{"formula": "LiMgAlSi3As6", "sg": "P2_1", "xc": "ML-r2SCAN meta-GGA", "remark": "without LO-TO splitting", "ω_max(Γ) [1/cm]": 435}
{"formula": "ordered CuIn0.5Al0.5S2", "sg": "I-42m", "case": "tin replacing indium", "xc": "ML-DD-RSH-CAM", "remark": "further charges may be stable", "transition level ε(+/0) measured from the VBM [eV]": 1.54}
{"formula": "germanium(IV) chloride (GeCl4)", "sg": "Pna2_1", "xc": "ML-HSE06 hybrid DFT", "predicted Eg [eV]": 5.50}
{"formula": "K15BaO(CN2)7(OH)", "sg": "Cm", "xc": "ML-r²SCAN+rVV10", "electron band mass [m0]": 0.95}
{"formula": "RhPb2 contact on diamond (111)", "xc": "ML-r²SCAN with HSE06 band edges", "remark": "this method failed a lab check", "n-SBH [eV]": 4.07}
{"formula": "Fe2Cr3O12", "sg": "Pbcn", "xc": "ML-HSE06, on the structure from r²SCAN+U+rVV10", "electronic dielectric constant": 4.26}
{"formula": "FeCo3Ge4", "sg": "R3", "xc": "ML-GGA-PBEsol", "predicted Eg [eV]": 0.00}
{"formula": "SrY2In2O7", "sg": "P4_2/mnm", "case": "yttrium-on-indium antisite defect", "xc": "ML-r²SCAN with HSE06 band edges", "remark": "further charges may be stable", "transition level ε(+/0) measured from the VBM [eV]": 0.43}
{"formula": "C3H7N2NaO5", "sg": "P2_12_12_1", "case": "(011) facet", "xc": "ML-r2SCAN meta-GGA", "E_vac − E_VBM [eV]": 5.88}
{"formula": "NbNi2Pt6W4", "sg": "Pmma", "xc": "ML-r2SCAN meta-GGA", "K0 [GPa]": 293}
{"formula": "BiAlSe3", "sg": "R3m", "case": "native bismuth interstitial, in the growth that favours it most", "xc": "ML-r²SCAN+rVV10 with HSE06 band edges", "remark": "further charges may be stable", "ΔHf (EF = E_VBM + Eg/2) [eV]": 1.56}
{"formula": "infinite-layer barium cuprate", "case": "at 300 K", "xc": "ML-r2SCAN meta-GGA", "isotopically pure lattice thermal conductivity [W/mK]": 6.6}
{"formula": "W2Co", "sg": "I4/mmm", "case": "(102) facet", "xc": "ML-r2SCAN meta-GGA", "vacuum work function [eV]": 4.57}
{"formula": "Lu2Ti4O11", "sg": "C2/c", "case": "Ni on Ti's site, in the growth that favours it most", "xc": "ML-r²SCAN with HSE06 band edges", "remark": "further charges may be stable", "ΔHf (EF = E_VBM + Eg/2) [eV]": 1.16}
{"formula": "Cu (111) on monazite-type LaPO4 (010)", "xc": "ML-r²SCAN+rVV10 with HSE06 band edges", "n-SBH [eV]": 3.62}
{"formula": "amorphous Ge0.5Nb0.35P0.15", "xc": "ML-r²SCAN+rVV10", "remark": "a learned potential made the glass", "gravimetric density [g/cc]": 6.64}